- ScO(NO3) (space group F-43m), (100) surface: ML-r²SCAN ionization potential (IP) 7.49 eV
- barium dititanate(001) slab (space group P-1): ML-r²SCAN ionization potential (IP) 4.74 eV
- Ga₂GeS₄(011) slab (space group Pmmm): ML-GGA-PBEsol ionization potential (IP) 5.75 eV
- KNaSn₂I₆(10-11) slab (space group R3): ML-r2SCAN+rVV10 ionization potential (IP) 5.57 eV
- Cs₂AgF₄(010) slab (space group Cmce): ML-r2SCAN+rVV10 ionization potential (IP) 4.27 eV
- PtTeO₃(001) slab (space group P2₁/m): ML-r2SCAN+rVV10 ionization potential (IP) 4.63 eV
- C₁₄H₁₆Cl₂N₂O₆(10-1) slab (space group P-1): ML-r²SCAN ionization potential (IP) 5.72 eV
- Rb₄RhO₄(301) slab (space group I4/m): ML-r²SCAN ionization potential (IP) 2.49 eV